Estimated by a model fitted to DFT

Compound; Space group; System; Method; Remark; Result
α-quartz SiO2; -; O_Si substitution next to an oxygen interstitial; estimated HSE06; shallow levels aren't counted; 0/-1 level below the conduction band minimum 3.74 eV
bixbyite In2O3; -; complex of Cd at an In site and Ti substituting for In; surrogate HSE06; shallow levels aren't counted; +1/0 transition level relative to the CBM (downward) 2.13 eV
zinc-blende GaAs; -; Cu replacing a Ga atom next to a Ta atom occupying a Ga site; ML-HSE06; shallow levels aren't counted; transition level below conduction band (+1/0) 1.33 eV
HfZrO4; Pc; 1NN complex of Zn substituting for Zr with Mg occupying one Hf site, an ordered alloy; ML-estimated HSE06; shallow levels aren't counted; transition level below conduction band (+1/0) 4.95 eV
4H-SiC; -; substitutional Ru on the Si site and an interstitial H atom side by side; estimated HSE06; shallow levels aren't counted; depth of the +2/+1 level below the CBM 2.73 eV
wurtzite ZnO; -; nearest-neighbour configuration of the N_O substitutional defect and the Mo_Zn substitutional defect; ML-estimated HSE06; shallow levels aren't counted; +2/+1 level below the conduction band minimum 1.23 eV
alpha-Al2O3; -; extra, interstitial beryllium atom beside lanthanum in place of one aluminum atom; estimated HSE06; shallow levels aren't counted; transition level below conduction band (+3/+2) 8 eV
β-Ga2O3; -; complex of a vacancy on the Ga site and an extra, interstitial Co atom; ML-HSE06; shallow levels aren't counted; CBM-referenced depth of ε(+1/0) 3.16 eV